In place of calculations or measurements, all entries below give a machine-learned model's estimate of what the named method would yield. Some random noise has been added.

The ML-estimated r2SCAN meta-GGA result for the segregation energy (energy change on moving the dopant from inside the semiconductor to its most stable interface site) of a single ruthenium interstitial at the interface of Si(001) with an overlayer of a-Ga2O3 (remark: an idealized interface; a learned potential made the glass) is 0.2 eV.
ML-estimated HSE06 hybrid DFT predicts the binding energy E_b (positive = bound) for neutral defects for Te incorporated on the O sublattice paired with the Ti interstitial (Te_O–Ti_i) in zircon-type ZrSiO4 to be 0.4 eV.
Property: segregation energy; system: substitutional tin on the Ge site at the boundary between Ge(001) and a film of CaGe (remark: an idealized interface); ML-estimated r2SCAN meta-GGA value: about -0.2 eV.
The interface segregation energy (lowest-energy interface site minus semiconductor bulk site) that ML-estimated r2SCAN meta-GGA assigns to a single aluminum interstitial sitting between the Cr3Si film and the Si(001) surface (remark: an idealized interface) is -2.3 eV.
Here the dopant segregation energy (best interface site relative to the semiconductor interior, negative if the interface is preferred) for an interface between Mo3Ga and Si(110) containing an interstitial sodium atom (remark: an idealized interface) is given by ML-estimated r2SCAN meta-GGA as -1.4 eV.
With exchange and correlation described by ML-estimated r2SCAN meta-GGA, the relaxed film-substrate work of separation for Ir(111)/SrO(110) with 7.1 atoms of boron per square nanometre between film and substrate (remark: not checked against measurements) is 3.29 J/m².
The work of separation (relaxed, with the impurity staying on whichever surface gives the lower energy) for the Re(0001)/MgO(110) junction incorporating sulfur at a dose of 4.6e14 cm^-2 (remark: not checked against measurements), according to ML-estimated r2SCAN meta-GGA, is 0.56 J/m².
In ML-estimated r2SCAN+rVV10, the impurity-modified work of separation associated with an overlayer of TiN(001) on CaF2(110) with a sheet density of 1.2e15 chromium atoms per cm² at the buried interface (remark: this method failed a lab check: a work of adhesion's change between two substrates) is 1.25 J/m².
For a complex of the zinc interstitial and the gold interstitial in monoclinic ZrO2, the binding energy of the complex (isolated defects minus complex) for neutral defects at the ML-estimated HSE06 hybrid DFT level of theory is about 2.5 eV.
ML-estimated r2SCAN meta-GGA minimum segregation energy (interface minus semiconductor interior, at the most favourable site) for substitutional aluminum on the Si site at the interface that Si(110) forms with HfOs (relaxed from COD 1523505) (remark: an idealized interface): about -1.6 eV.
According to ML-estimated r2SCAN+rVV10, the relaxed separation work (lower of the values for leaving the impurity on the film or on the substrate) for an overlayer of Pd(111) on Zr-terminated ZrB2(0001) with 6.6e14 atoms/cm² of hydrogen at the buried interface (remark: this method has passed no lab check, and failed one on pairs that react) equals 3.9 J/m².
